# Approximate values from a learned model for known or invented materials

formula	symmetry	functional	elastic constant (C12) [GPa]
Ca3Hf5N8	R-3m, #166	ML-r²SCAN	98